Approximate values from a learned model for possibly hypothetical materials

a-Hf0.89Y0.11O1.34N0.4 | ML-r2SCAN+rVV10 (remark: a learned potential made the glass) | ρ: 9.3 g/cm3